Task: estimate the ML-r²SCAN+rVV10 result for C14H8Cu2N6O [C2/c].
Answer: heat of formation 0.06 eV atom⁻¹

Task: estimate the ML-r2SCAN result for Sr3WN4 [P2/c].
Answer: electron effective mass m* 1.05 m₀

Q: What does ML-r²SCAN+D3 give for amorphous Te0.7As0.12Ge0.09Si0.09 (remark: a learned potential made the glass)?
A: The E_form is 0.07 eV atom⁻¹.

Q: What does ML-r²SCAN+U give for NbV16Br21O13 [P2_1/m]?
A: The hole mass is 15.5 m₀.

Q: What does ML-r²SCAN+rVV10 give for amorphous Se0.47Si0.2As0.18Te0.15 (remark: a learned potential made the glass)?
A: The density is 3.96 g/cm³.

Q: What does ML-r²SCAN+rVV10 give for the cubic Si(111)/tetragonal PdHg(110) interface (remark: this method failed a lab check)?
A: The work of separation is 2.40 J/m².

Task: estimate the ML-r²SCAN+rVV10 result for R-3m Bi2Te2S(0001) on P-3m1 MgI2(0001) (remark: this method failed a lab check).
Answer: work of separation 0.20 J/m²

Task: estimate the ML-r2SCAN result for the magnesium–lanthanum anti-site defect pair in La2MgVN [P4/mmm] (charge: 0).
Answer: defect formation energy E_form of a closely spaced antisite pair 1.61 eV